# Estimates from a network trained on simulations for known or invented materials (not first-principles results)

Calculations on CaCuSn [P63/mmc] with ML-r²SCAN yield a density of states at the Fermi level with spin-orbit coupling of 0.458 per eV per atom.